# Estimates from a network trained on simulations for known or invented materials (not calculations)

compound	space group	system	functional	remark	result
ordered Mg0.75Cd0.25Te	P-43m	Fe_i	an ML model of the study of a defect (r2SCAN+rVV10, against HSE06's band edges)	further charges may be stable	defect's formation energy in mid-gap, under the growth that favours it 2.18 eV
Mg5 Sb2 Te2	Cmce	V_Te	an ML model of the study of a defect (r2SCAN+rVV10, against HSE06's band edges)	further charges may be stable	defect's formation energy in mid-gap, under the growth that favours it 1.41 eV
ordered CdSe0.2S0.8	R3m	Li_Cd, optimal growth conditions for forming the defect	ML-r2SCAN+rVV10 with HSE06 band edges	further charges may be stable	formation energy with Fermi level in mid gap 0.29 eV
Co2 Hf1 O4	I4/mmm	H_i	an ML model of the study of a defect (r2SCAN, against HSE06's band edges, with one trapped carrier's self-interaction removed)	further charges may be stable	defect's formation energy in mid-gap, under the growth that favours it 1.06 eV
As5 Co5 Ta4	I-4	Se_As, optimal growth conditions for forming the defect	ML-r2SCAN with HSE06 band edges	further charges may be stable	formation energy with Fermi level in mid gap 0.47 eV
C4H16Cl2N2O10	P2_1/c	H_i, optimal growth conditions for forming the defect	ML-r2SCAN+rVV10 with HSE06 band edges	further charges may be stable	formation energy with Fermi level in mid gap 1.61 eV
Dy1 Li1 Se2	R-3m	V_Se, optimal growth conditions for forming the defect	ML-r2SCAN+rVV10 with HSE06 band edges	further charges may be stable	formation energy with Fermi level in mid gap 0.20 eV
Be2 Cd3 S6 Zn1	I-42d	Li_Cd	an ML model of the study of a defect (r2SCAN+rVV10, against HSE06's band edges, with one trapped carrier's self-interaction removed)	further charges may be stable	defect's formation energy in mid-gap, under the growth that favours it -0.11 eV
Ge1 S1 Se1	Cc	Rh_i	an ML model of the study of a defect (r2SCAN+rVV10, against HSE06's band edges)	further charges may be stable	defect's formation energy in mid-gap, under the growth that favours it 2.35 eV
Bi2 Rb3 Sc1	Ibam	H_i	an ML model of the study of a defect (r2SCAN+rVV10, against HSE06's band edges)	further charges may be stable	defect's formation energy in mid-gap, under the growth that favours it 0.80 eV
CdV2O6	C2/m	Cl on O's site, in the growth that favours it most	ML-r2SCAN with HSE06 band edges	further charges may be stable	formation energy with Fermi level in mid gap 0.50 eV
RbPuSe4	P4/nbm	Pu on Rb's site, in the growth that favours it most	ML-r2SCAN+rVV10 with HSE06 band edges	further charges may be stable	formation energy with Fermi level in mid gap 1.46 eV
Al2 Ge1 Te1	I-42d	V_Ge, optimal growth conditions for forming the defect	ML-r2SCAN+rVV10 with HSE06 band edges	further charges may be stable	formation energy with Fermi level in mid gap 2.60 eV
Li4 O5 U1	I4/m	Mg_Li, optimal growth conditions for forming the defect	ML-r2SCAN with HSE06 band edges	further charges may be stable	formation energy with Fermi level in mid gap -0.46 eV
lanthanum orthoantimonate (LaSbO4)	C2/c	Cr_Sb, optimal growth conditions for forming the defect	ML-r2SCAN with HSE06 band edges	further charges may be stable	formation energy with Fermi level in mid gap 0.97 eV
Ag1 In1 Mg2 S4	I-42m	Li_Mg, optimal growth conditions for forming the defect	ML-r2SCAN with HSE06 band edges	further charges may be stable	formation energy with Fermi level in mid gap 0.36 eV
cadmium selenide (CdSe)	P6_3mc	H_i, optimal growth conditions for forming the defect	ML-r2SCAN+rVV10 with HSE06 band edges	further charges may be stable	formation energy with Fermi level in mid gap 1.46 eV
Al1 As1 Cd1 Se1	R3m	vanadium on the Cd site	an ML model of the study of a defect (r2SCAN+rVV10, against HSE06's band edges, with one trapped carrier's self-interaction removed)	further charges may be stable	defect's formation energy in mid-gap, under the growth that favours it 1.31 eV
Ge2 Hf1 O6	C2/c	F_O, optimal growth conditions for forming the defect	ML-r2SCAN with HSE06 band edges	further charges may be stable	formation energy with Fermi level in mid gap 0.23 eV
Co1 Ir3 Na4 S8	R-3m	Zn_Ir	an ML model of the study of a defect (r2SCAN, against HSE06's band edges)	further charges may be stable	defect's formation energy in mid-gap, under the growth that favours it 0.45 eV
Ba8 In4 Po5 Se5 Te4	P4/mbm	Sb_In, optimal growth conditions for forming the defect	ML-r2SCAN+rVV10 with HSE06 band edges	further charges may be stable	formation energy with Fermi level in mid gap 0.76 eV
Cd1 Hg1 Mg2 S4	I-42m	As_Cd, optimal growth conditions for forming the defect	ML-r2SCAN with HSE06 band edges	further charges may be stable	formation energy with Fermi level in mid gap 0.99 eV
Sb3 Se6 Y1	Pm	V_Se, optimal growth conditions for forming the defect	ML-r2SCAN with HSE06 band edges	further charges may be stable	formation energy with Fermi level in mid gap 1.17 eV
O5 Sn2 Zn1	Cmcm	F_O, optimal growth conditions for forming the defect	ML-r2SCAN with HSE06 band edges	further charges may be stable	formation energy with Fermi level in mid gap -1.04 eV